Estimates for ideal, clean interfaces

crystal	functional	remark	work of separation [J/m²]
CuPN₂(100) [I4̄2d]/K₂Pt(111) [Fm3̄m] interface	ML-estimated r2SCAN+rVV10	-	1.74
LuRh₂(110) [Fd3̄m]/LaRu₂(100) [Fd3̄m] interface	ML-estimated r2SCAN+rVV10	-	3.82
Pnma Ni3B(010) on I41/amd BaCu2O2(101)	ML-estimated r2SCAN+rVV10	this method failed a lab check: work of separation	1.56
TbMg(111) [Pm3̄m]/ZrTe(101̄0) [P6̄m2] interface	ML-estimated r2SCAN+rVV10	-	1.73
Ti₂C(100) [Fd3̄m]/HoS(100) [Fm3̄m] interface	ML-estimated r2SCAN+rVV10	-	1.83
Pm-3m ScRh3(100) on P-3m1 Tm2O2S(0001)	ML-estimated r2SCAN+rVV10	this method failed a lab check: work of separation	2.21
Hf₅Ge₃(0001) [P6₃/mcm]/Zr₅Si₃(0001) [P6₃/mcm] interface	ML-estimated r2SCAN+rVV10	-	4.47
Pm-3m LaSn3(110) on Fd-3m LaNi2(100)	ML-estimated r2SCAN+rVV10	-	2.37
I4/mcm Nb5Ge3(110) on Pm-3m FeNi3(110)	ML-estimated r2SCAN+rVV10	-	4.83
P63/mmc Ru(0001) on P63/mmc K3As(10-11)	ML-estimated r2SCAN+rVV10	this method failed a lab check: work of separation	1.45
Cr₂AlC(0001) [P6₃/mmc]/CaF₂(110) [Fm3̄m] interface	ML-estimated r2SCAN+rVV10	this method failed a lab check: work of separation	0.64
Fm-3m TbTe(100) on Fd-3m LaMg2(110)	ML-estimated r2SCAN+rVV10	-	1.2
NdGa₂(101̄2) [P6/mmm]/Pd₄S(001) [P4̄2₁c] interface	ML-estimated r2SCAN+rVV10	-	3.71
La(111) [Fm3̄m]/PbTi₃O₇(001) [P2₁/m] interface	ML-estimated r2SCAN+rVV10	this method failed a lab check: work of separation	2.64
Fd-3m Bi2Sn2O7(110) on Cmcm CaPtO3(110)	ML-estimated r2SCAN+rVV10	-	1.16
Pm-3m TiRu(110) on Fm-3m SnF3(110)	ML-estimated r2SCAN+rVV10	this method failed a lab check: work of separation	2.55
SrMoO₄(112) (scheelite structure) with a Ce(001) overlayer	ML-estimated r2SCAN+rVV10	this method failed a lab check: a work of adhesion's change between two substrates	2.07
Pm-3m FeRh(110) on Fm-3m Be2C(111)	ML-estimated r2SCAN+rVV10	this method failed a lab check: work of separation	2.13
YNi₂(110) [Fd3̄m]/Pt₂B(0001) [P6₃/mmc] interface	ML-estimated r2SCAN+rVV10	-	4.18
Pt₂Si₃(101̄0) [P6₃/mmc]/Ta₂C(011̄1) [P3̄m1] interface	ML-estimated r2SCAN+rVV10	-	2.94
P63/mcm Sc5Si3(0001) on Fddd RuAl2(001)	ML-estimated r2SCAN+rVV10	this method failed a lab check: work of separation	2.78
Sr(101̄0) [P6₃/mmc]/NiSb(101̄1) [P6₃/mmc] interface	ML-estimated r2SCAN+rVV10	-	1.99
Nb(110) [Im3̄m]/Ga₂AsP(112) [P4̄m2] [zincblende (110)] interface	ML-estimated r2SCAN+rVV10	this method failed a lab check: work of separation	2.64
Fm-3m GeTe(111) on P-3m1 SnS2(0001)	ML-estimated r2SCAN+rVV10	-	0.27
GaN(110) [F4̄3m]/LaCrO₃(100) [Pnma] interface	ML-estimated r2SCAN+rVV10	-	2.65
NbP(001) [I4₁md]/K₃AuO(110) [Pm3̄m] interface	ML-estimated r2SCAN+rVV10	this method failed a lab check: work of separation	1.56
VB₂(101̄2) [P6/mmm]/PbZrO₃(001) [Pbam] interface	ML-estimated r2SCAN+rVV10	this method failed a lab check: work of separation	2.65
Cu₃Au(110) [Pm3̄m]/Ti₃AlC₂(0001) [P6₃/mmc] interface	ML-estimated r2SCAN+rVV10	-	3.95
MoB₂(101̄1) [R3̄m]/Bi₂Se₃(0001) [R3̄m] interface	ML-estimated r2SCAN+rVV10	this method failed a lab check: work of separation	1.75
Ta₃AlC₂(0001) [P6₃/mmc]/Al(100) [Fm3̄m] interface	ML-estimated r2SCAN+rVV10	-	4.1
Fd-3m LaPt2(111) on P6422 TaSi2(0001)	ML-estimated r2SCAN+rVV10	-	3.27
ZrRu(100) [Pm3̄m]/RbYS₂(101̄1) [R3̄m] interface	ML-estimated r2SCAN+rVV10	this method failed a lab check: work of separation	1.33